Estimates from a network trained on simulations for real and hypothetical materials (not simulated directly)

## Ge65Nb19Se11As5 glass
ML-r2SCAN with HSE06's shift results
remark: a learned potential made the glass; this method failed a lab check
estimated Tauc gap: 1.05 eV

## MgSeO4 [Cmcm], Rh on Mg's site
ML-r2SCAN with HSE06 band edges results
remark: further charges may be stable
transition level above valence band (0/-1): 4.64 eV

## Ti0.8Zr0.2O2 on top of Si
ML-r2SCAN with hybrid band edges results
remark: a learned potential made the glass; this method failed a lab check
electron barrier: 0.18 eV

## In0.9375Al0.0625P/In0.8125Ga0.1875As0.9375P0.0625 on InP(001)
ML-HSE06 + SOC results
remark: this method failed a lab check
electron barrier from the first layer into the second: -0.50 eV

## Cr (110) bonded to rock salt-structured LiF (110)
ML-r2SCAN+rVV10 with HSE06 band edges results
electron barrier: 5.23 eV

## CaO12Rb3Ta3Ti [F-43m]
ML-DFT (r2SCAN) results
electronic permittivity by r2SCAN: 4.99

## CrO3 [Pnma], (100) facet, from the bulk band edges
ML-r2SCAN+rVV10 results
ionization energy: 8.94 eV

## Au6In2Y [P3m1]
ML-r2SCAN+rVV10 results
bulk modulus: 117 GPa